| compound | functional | remark | tensile modulus [GPa] |
|---|---|---|---|
| 63.2WO3·28SnO2·3.6Ga2O3·5.2ZnO glass | ML-r2SCAN+rVV10 | a learned potential made the glass | 50.6 |